Estimates, from a fitted model

# ML-estimated band gap [eV]; ML-estimated Debye temperature [kelvin]; ML-estimated average atomic volume [Å³/atom]
Sr0.2Zn0.6Mg0.8Sb2 is 0.47 230 27.1
Cu0.4Y0.6O is 3.24 371 15.43
CsNaMoO4 is 4.43 241 19.20
CuRhV0.01Ti0.99S4 is 0.43 325 17.35
BiPSe4 is 1.27 162 27.0
elpasolite-type Cs2KBiBr6 is 2.68 125 40.0
Li3CoC6N6 is 4.71 327 14.52
AgRh0.9Ir0.1O2 (R-3m) is 1.68 287 12.64
BaZrS2.7Se0.3 is 1.70 281 25.2
CaAgOF is 3.59 308 14.80
DySbO4 is 4.24 422 12.74
K3Al2As3Se12 is 1.80 173 28.5
Ho3AlS6 is 2.99 294 22.2
K12SiGe2P8 is 1.57 232 29.2
BaIn3AgSe6 is 1.67 182 28.4
TaAgSe2S0.75O6.25 is 3.13 276 15.36